Task: estimate the ML-HSE06 + SOC result for the Si₀.₅Ge₀.₅/Ge heterojunction, coherently strained to (001)-oriented InP (remark: this method failed a lab check).
Answer: E_c(second layer) - E_c(first layer) 0.13 eV

Task: estimate the ML-HSE06 + SOC result for Al0.625Ga0.375As/Al0.375Ga0.625P0.6875Sb0.3125 on AlAs0.4375P0.5625(001) (remark: this method failed a lab check).
Answer: E_c(second layer) - E_c(first layer) -0.05 eV